Co3SnZn [P-6m2] by ML-r2SCAN → E(lowest non-FM order) − E(FM) 5 meV per magnetic atom